These calculated values have been blurred a little, so none is exact.

The approximate r²SCAN value of the migration barrier ΔE_m in all three dimensions (upper limit) for Zr migration by the vacancy mechanism in NiSi (Pnma, orthorhombic, on Ni's site, paired with a vacancy of Ni) is 2.64 eV.
Approximate HSE predicts the binding energy for neutral defects (positive if bound) for the complex formed by a barium substitutional on hafnium and a tantalum substitutional on hafnium in monoclinic HfO2 (remark: the host may rearrange around Ba_Hf(0)) to be about 3.7 eV.
The predicted metastable (0/+1) donor level above the valence band for the complex formed by a nitrogen substitutional on carbon and a phosphorus substitutional on silicon in 4H-SiC, using approximate r²SCAN, is 1.46 eV.
The approximate HSE number for the 3D migration energy barrier E_m of interstitial chromium diffusion in SiGe (No. 216, ordered zinc-blende, q = +1, unpaired electrons: 5) is 1.0 eV.
Entry for interstitial oxygen at the interface of germanium grown on (110)-oriented silicon (0.8 × 10¹⁴ atoms per square centimeter): approximate r²SCAN band offset shift (Ge − Si) = about -0.01 eV.
The approximate HSE prediction for the E(impurity at interface) − E(impurity in bulk Si) of Sn incorporated on Ge or Si sites at the boundary between the Si0.5Ge0.5 layer and the underlying Si(110) (1.19 × 10¹⁴ atoms per square centimeter) (remark: the alloy is an ordered stand-in) is -0.01 eV.
Approximate HSE predicts the binding energy for neutral defects (positive if bound) for the complex formed by a boron substitutional on gallium and hydrogen in an interstitial position in GaAs to be about 0.58 eV.
Q: What is the approximate r²SCAN+rVV10 ideal work of separation (unrelaxed) for the 1L-PdSe2/PtTe interface? A: about 0.6 J/m2.
Q: What is the approximate r²SCAN+rVV10 ideal work of separation for Fm-3m Co(100) on Pm-3m LaPb3(100)? A: about 2.1 J/m2.
Here the binding energy for (Be_Al–C_As)⁻¹ formed from Be_Al⁻¹ + C_As⁻¹ + h⁺ (positive if bound) for the complex formed by a beryllium substitutional on aluminum and a carbon substitutional on arsenic in AlAs is given by approximate HSE as about -0.3 eV.
The entry for the In0.5Al0.5P/In0.5Ga0.5P(001) heterostructure with an interfacial P atom replaced by S (0.78 × 10¹⁴ atoms per square centimeter) records the approximate r²SCAN ΔE_seg (In0.5Ga0.5P bulk → interface) as -0.06 eV.
In this work, the partition energy ΔE_part (Si0.5Ge0.5 − Si) for an interstitial Cu atom at the Si0.5Ge0.5-on-Si(001) interface (1.69 × 10¹⁴ atoms per square centimeter) (remark: another sort of site lies lower; the alloy is an ordered stand-in) at the approximate r²SCAN level is about 0.3 eV.
This section concerns interstitial silver diffusion in WSe2 (No. 194, bulk 2H, q = +1), whose E_mig within the (0 0 1) plane in approximate r²SCAN is 0.46 eV.
For the B-on-Al or B-on-Ga substitutional defect at the interface of Al0.25Ga0.75N on (0001) GaN (2.85 × 10¹⁴ atoms per square centimeter), the ΔE_seg (GaN bulk → interface) expected from approximate r²SCAN is -0.09 eV.
For F-43m GaN(110) on Cmc21 Sr2Nb2O7(010), approximate r²SCAN+rVV10 with HSE06 band edges gives the valence band step from Sr2Nb2O7 to GaN as about 0.77 eV.
Result for C on O's site next to Ti on Zr's site in monoclinic ZrO2 (P21/c), approximate r²SCAN level, lowest energy found relative to the nearest-neighbour configuration for defects 4.63 Å apart in charge state -2: about 0.40 eV.
The approximate HSE number for the energy of the highest saddle point for an impurity jump of diffusion of beryllium-site lithium via beryllium vacancies in BeO (No. 186, wurtzite, q = -3) (remark: The guest and the vacancy have formal charges of one sign, so they may repel, and be kept together only by the definition) is about 0.83 eV.
